{"compound": "Ca12SeS3O24", "space_group": "P21/c", "method": "ML-r2SCAN meta-GGA", "phonon free energy at 600 K [meV/atom]": -38}
{"compound": "PdAgSi", "space_group": "P213", "method": "ML-r2SCAN meta-GGA", "phonon free energy at 600 K [meV/atom]": -169}
{"compound": "NiCdNp2O7", "space_group": "P21", "method": "ML-r2SCAN meta-GGA", "phonon free energy at 600 K [meV/atom]": -78}
{"compound": "Sn2Tl2O3", "space_group": "Pnma", "method": "ML-r2SCAN+rVV10", "phonon free energy at 600 K [meV/atom]": -166}